# Machine-learning estimates for real and hypothetical materials (not first-principles results)

Q: What does ML-r²SCAN give for Sn2Cu3Sc25 in Cm, No. 8?
A: The bulk modulus is 64 GPa.